Surrogate-model predictions

formula & symmetry & case & theory & remark & (+/2+) level relative to the valence band maximum [eV] \\
\hline
monoclinic HfO2 & P21/c & Lu on Hf's site next to Mg on Hf's site & surrogate HSE & shallow levels aren't counted & 0.17 \\